{"compound": "rhodium orthovanadate", "space_group": "I4_1/amd", "method": "ML-r²SCAN", "high-frequency relative permittivity": 9}
{"compound": "ordered Ba0.4Sr0.6TiV2O8", "space_group": "R3", "method": "ML-HSE06, on the structure from r²SCAN", "ion-clamped dielectric constant from the HSE06 hybrid functional": 4.0}
{"compound": "As3O9Y", "space_group": "P-1", "method": "ML-HSE06", "high-frequency relative permittivity": 2.8}
{"compound": "barium yttrium oxide", "space_group": "Pnma", "method": "ML-HSE06", "high-frequency relative permittivity": 3.8}
{"compound": "Ba2(BO3)Cl", "space_group": "P-3m1", "method": "ML-r²SCAN", "high-frequency relative permittivity": 2.9}
{"compound": "Al2Ca2Ge2Te", "space_group": "R-3m", "method": "ML-r²SCAN", "r2SCAN electronic dielectric constant": 12}
{"compound": "Al3ClO9Sr5", "space_group": "Cm", "method": "ML-r²SCAN", "high-frequency relative permittivity": 3.1}
{"compound": "SrPdMnF6", "space_group": "P321", "method": "ML-r²SCAN+U and HSE06", "high-frequency relative permittivity": 2.4}
{"compound": "InLa2ScSe6", "space_group": "R3", "method": "ML-r²SCAN", "high-frequency relative permittivity": 8}
{"compound": "BiCrNa2Te4", "space_group": "C2", "method": "ML-r²SCAN", "high-frequency relative permittivity": 13}
{"compound": "AsCs2S2", "space_group": "C2/m", "method": "ML-r²SCAN", "r2SCAN electronic dielectric constant": 4.0}
{"compound": "rock-salt potassium hydride", "method": "ML-r²SCAN", "high-frequency relative permittivity": 2.5}